Output of a DFT surrogate for possibly hypothetical materials.

Crystal & Symmetry & Theory & Estimated band gap [eV] \\
\hline
BiAl2S4 & P4/nnc & ML-r²SCAN & 2.96 \\
Ba6MgScAu10 & Pmmn & ML-r²SCAN & 0.00 \\
NbFe2Rh3 & C2/m & ML-r²SCAN & 0.00 \\
Ca10Si4SnBi & I4/mcm & ML-r²SCAN & 0.00 \\
orthorhombic CaGe2O5 & - & ML-r²SCAN & 3.77 \\
BaIn2Hg2S6 & I4/m & ML-TASK & 2.65 \\
Na3NbSe4 & P-421c & ML-r²SCAN & 1.89 \\
NiZrRh4 & Pmmm & ML-r²SCAN & 0.00 \\
La3Mg4Al14Zn3Ru2 & P1 & ML-r²SCAN & 0.00 \\
LaY3Se6 & R-3 & ML-r2SCAN+rVV10 & 2.54 \\
Sc7CrMo12O48 & R3 & ML-r2SCAN+U & 3.02 \\
Cs2LiH3 & Cmcm & ML-r2SCAN+rVV10 & 3.33 \\
BeYZn6 & Pmm2 & ML-r²SCAN & 0.00 \\
SrAsSe2 & P21 & ML-r2SCAN+rVV10 & 1.09 \\
Ti3CoIr2 & Cmmm & ML-r²SCAN & 0.00 \\
BaCu2SbAs & P4/nmm & ML-r²SCAN & 0.00 \\